Surrogate-model predictions

[surrogate r2SCAN] zinc-blende GaP in F4̄3m, cubic, interstitial vanadium diffusion, +1 charge state: migration barrier = 1.07 eV
[ML-HSE06] ZnSe in F-43m, Mn migration by the interstitial mechanism, zinc-blende, charge +2: migration barrier = 0.61 eV
[ML-predicted r2SCAN] GaSb in F-43m, Ge migration by the interstitial mechanism, zinc-blende, charge +2: migration barrier = 1.07 eV
[ML-estimated HSE06] ordered ferroelectric Hf₀.₅Zr₀.₅O₂ in Pc, monoclinic, Asᵢ migration, +1 charge state: migration barrier = 1.31 eV